RuB2 on a GaP(110) substrate was studied in ML-DFT-r2SCAN, where its interface energy E_int equals 1.4 J m-2.

a HfGe2(010) contact to AlInN2(100) [wurtzite (11-20)] was studied in ML-r2SCAN+rVV10 with HSE06 band edges (remark: this method failed a lab check), where its ΦBn equals 0.3 eV.

Within an ML model of a dielectric-dependent hybrid+SOC, the junction between β-Al0.5In0.25Ga1.25O3 and β-AlGaO3, (−201) orientation, at the in-plane lattice constant of β-Al0.5Ga1.5O3 (remark: this method failed a lab check) is found to have a hole barrier from β-Al0.5In0.25Ga1.25O3 into β-AlGaO3 of 0.4 eV.

Within ML-DFT-r2SCAN, the (010) facet of In3YN (C2/m, no. 12) is found to have a surface energy per unit area of 0.6 J m-2.

Within ML-DFT-r2SCAN, the Ru–Si exchange defect in RuCo2Si (Fm-3m, no. 225) (charge: 0) is found to have a formation energy of a close antisite pair of 0.8 eV.

A dilute La solute in Ta (Im-3m) was studied in ML-DFT-r2SCAN, where its E_sol relative to the pure solute element equals 2.9 eV.

Within ML-DFT-r2SCAN, In9Pt4Tb11 (Cmmm, no. 65) is found to have an elastic shear modulus of 38 GPa.

H at an interstitial site in tellurium (P3121, no. 152) was studied in an ML model of the study of a defect (r2SCAN+rVV10, against HSE06's band edges) (remark: further charges may be stable), where its mid-gap defect formation energy in the most favourable chemical-potential limit equals 1.7 eV.

a-Ta0.47C0.32H0.21 (1.839 g/cc) was studied in ML-DFT-r2SCAN (remark: a learned potential made the glass), where its static dielectric constant ε0 equals 15.

Within ML-r2SCAN+rVV10, the (010) surface of V3C2 (Cmcm) is found to have an electron work function of 4.2 eV.

A Cr atom occupying a Sn lattice site in SnSrS3 (Pnma, no. 62) was studied in ML-DD-RSH-CAM (remark: further charges may be stable), where its (-/0) charge transition level above the VBM equals 0.7 eV.

The (10-1) facet of Zr4MgN (C2/c, no. 15) was studied in ML-DFT-r2SCAN, where its surface energy per unit area equals 1.7 J m-2.

Within ML-r2SCAN+U, SrGa2O4 (Fd-3m) (at 300 K) is found to have a phonon thermal conductivity of the isotopically pure crystal of 3.2 W/(m K).

Within ML-DFT-r2SCAN, Ru3Sn5Nb7Th (R-3m, no. 166) is found to have a plasma frequency of 2.2 eV.

Mo4MgIrO8 (F-43m, no. 216) was studied in ML-r2SCAN+U, where its bulk modulus equals 181 GPa.

The (110) surface of AlIn4BAs6 (Imm2) was studied in ML-DFT-r2SCAN, where its surface energy per unit area equals 0.6 J m-2.

Within ML-HSE06+SOC, In0.1875Ga0.8125As0.6875Sb0.3125/AlAs0.625Sb0.375 on Al0.0625Ga0.9375Sb(001) (remark: this method failed a lab check) is found to have a hole barrier from In0.1875Ga0.8125As0.6875Sb0.3125 into AlAs0.625Sb0.375 of 0.4 eV.

The (001) facet of BaSb2O4 (C2/m, no. 12) was studied in ML-r2SCAN+U, where its ionization potential equals 5.3 eV.

Within ML-r2SCAN with HSE06 band edges, Co on Mg's site in MgSeO4 (Cmcm) (remark: further charges may be stable) is found to have a (0/+) charge transition level above the VBM of 1.5 eV.

The (100) surface of BaVO3 (C2/m) was studied in ML-RPBE, where its RPBE-calculated oxygen adsorption energy ΔE_O* equals 0.0 eV.

Within ML-r2SCAN with HSE06 band edges, an O vacancy in TaRhCa2O6 (P21/c, no. 14) (remark: further charges may be stable) is found to have a (0/+) charge transition level above the VBM of 1.6 eV.

the junction between InAs1−xPx (x = 0.8125) and InAs1−xPx (x = 0.875), (110) orientation, at the in-plane lattice constant of GaSb was studied in ML-HSE06+SOC (remark: this method failed a lab check), where its hole barrier from InAs0.1875P0.8125 into InAs0.125P0.875 equals 0.0 eV.

Within ML-DFT-r2SCAN, Ni7ScLi2P3 (I-4m2, no. 119) is found to have a bulk modulus of 155 GPa.

Within ML-r2SCAN+rVV10, ScNdPo3 (Pnma, no. 62) is found to have an elastic shear modulus of 24 GPa.

Within ML-HSE06+SOC, the junction between Ge and In0.0625Al0.75Ga0.1875As0.8125P0.1875, (001) orientation, at the in-plane lattice constant of Si0.5Ge0.5 (remark: this method failed a lab check) is found to have an electron barrier from Ge into In0.0625Al0.75Ga0.1875As0.8125P0.1875 of -0.1 eV.

Within ML-DFT-r2SCAN, Cu2Ga3RbCs4Te8 (Cmcm, no. 63) is found to have an optical dielectric constant calculated with r2SCAN of 5.9.

Within ML-r2SCAN+rVV10, a-BMgAlYOxNy (B:Mg:Al:Y = 32:29:29:10, O:N = 61:39) (remark: a learned potential made the glass) is found to have a per-atom formation energy of -2.3 eV atom⁻¹.

Ag2MgCl4 (P42/nmc) was studied in ML-DFT-r2SCAN, where its static εr equals 6.3.

Within ML-DFT-HSE06, a-SiTiOxNy (Si:Ti = 95:5, O:N = 95:5) (remark: a learned potential made the glass) is found to have an estimated bandgap energy with band tails included of 4.4 eV.

The (101) facet of AgLa2LiTe4 (P-4, no. 81) was studied in ML-r2SCAN+rVV10, where its surface energy per unit area equals 0.6 J m-2.

P63/mmc Os(10-11) on Fm-3m ZrO2(111) was studied in ML-r2SCAN+rVV10 with HSE06 band edges (remark: this method failed a lab check), where its ΦBn equals 1.9 eV.

BiNb6Sb (Pm-3, no. 200) was studied in ML-DFT-r2SCAN, where its estimated bandgap energy equals 0.0 eV.